Estimated by a model fitted to DFT

formula  functional  remark  work of separation [J/m^2]
orthorhombic ZrSi (111) grown on fcc Rh (100)  ML-predicted r2SCAN+rVV10  -  5.08
polar orthorhombic hafnia-structured ZrO₂ (110) with a La (001) overlayer  ML-predicted r2SCAN+rVV10  this method failed a lab check: a work of adhesion's change between two substrates  1.79
anti-ThCr2Si2-type Gd₂BiO₂ (101) grown on monoclinic NbSb₂ (201̄)  ML-predicted r2SCAN+rVV10  -  1.07
hexagonal MoN (101̄1) grown on MAX-phase V₂GaC (0001)  ML-predicted r2SCAN+rVV10  -  4.83
tetragonal FeGa₃ (001) grown on cubic CdSe (100)  ML-predicted r2SCAN+rVV10  -  1.79
P63/mmc Nd(0001) on Fm-3m CaF2(111)  ML-predicted r2SCAN+rVV10  this method failed a lab check: work of separation  0.78
hexagonal WN (101̄2) grown on tetragonal Ba₂PbO₄ (001)  ML-predicted r2SCAN+rVV10  this method failed a lab check: work of separation  2.3
orthorhombic BaPd (010) grown on cubic FeCo (110)  ML-predicted r2SCAN+rVV10  -  1.68
P6322 Ni3N(0001) on I4/mcm Mo2B(001)  ML-predicted r2SCAN+rVV10  -  5.02
tetragonal PbClF (001) grown on tetragonal BaTiO₃ (110)  ML-predicted r2SCAN+rVV10  -  0.57
Pnma Pd3B(001) on Fd-3m MgSc2S4(110)  ML-predicted r2SCAN+rVV10  this method failed a lab check: work of separation  1.2
Zn(0001) on YB-ended YB2(11−21) (aluminium diboride structure)  ML-predicted r2SCAN+rVV10  this method has passed no lab check, and failed one on pairs that react  1.81
Fm-3m Cu(111) on R-3m Ca2AsI(10-14)  ML-predicted r2SCAN+rVV10  this method failed a lab check: work of separation  1.18
α-NdB₃O₆ (101̄) grown on PuBr3-type DyCl₃ (010)  ML-predicted r2SCAN+rVV10  -  0.37
CsCl-type TmTl (100) grown on cubic ScNiSb (100)  ML-predicted r2SCAN+rVV10  this method failed a lab check: work of separation  2.44
hexagonal Pd₂Si (112̄1) grown on orthorhombic GeSe (100)  ML-predicted r2SCAN+rVV10  this method failed a lab check: work of separation  0.88
P4/mbm V3B2(100) on Pnma ZrPtGe(101)  ML-predicted r2SCAN+rVV10  -  4.16
rhombohedral MgPSe₃ (0001) grown on orthorhombic PbO (100)  ML-predicted r2SCAN+rVV10  -  0.22
cubic Yb (100) grown on orthorhombic ZrGe₂ (010)  ML-predicted r2SCAN+rVV10  -  2.71
Nb₂O₅ (110) with a Pt (001) overlayer  ML-predicted r2SCAN+rVV10  this method failed a lab check: a work of adhesion's change between two substrates  1.13
trigonal Sb₂Te (0001) grown on tetragonal Y₂BiO₂ (103)  ML-predicted r2SCAN+rVV10  -  0.59
tetragonal TiAl (101) grown on antifluorite Rh₂P (111)  ML-predicted r2SCAN+rVV10  -  3.54
orthorhombic TiGe₂ (010) grown on trigonal SrMg₂As₂ (101̄1)  ML-predicted r2SCAN+rVV10  this method failed a lab check: work of separation  0.84
P-3m1 PtTe2(0001) on P21/m Nb2Se3(10-1)  ML-predicted r2SCAN+rVV10  -  0.39
F-43m BeTe(110) on I-42m Cu2CdGeSe4(001)  ML-predicted r2SCAN+rVV10  -  0.3
P4/mmm MnIr(101) on Pm-3m TiIr3(111)  ML-predicted r2SCAN+rVV10  -  5.49
NiSi (210) with a Cr (110) overlayer  ML-predicted r2SCAN+rVV10  this method has passed no lab check, and failed one on pairs that react  3.67
orthorhombic Ru₂Si (010) grown on hexagonal Ti (101̄1)  ML-predicted r2SCAN+rVV10  -  5.33
hexagonal C (0001) grown on monoclinic ZrO₂ (110)  ML-predicted r2SCAN+rVV10  this method failed a lab check: work of separation  0.41
tetragonal Sn (100) grown on Td-WTe₂ (001)  ML-predicted r2SCAN+rVV10  -  0.39
Cmcm HfGe2(010) on Cmcm ZrSi2(001)  ML-predicted r2SCAN+rVV10  -  2.61
L12 HfIr₃ (111) grown on orthorhombic RuSb₂ (101)  ML-predicted r2SCAN+rVV10  this method failed a lab check: work of separation  3.24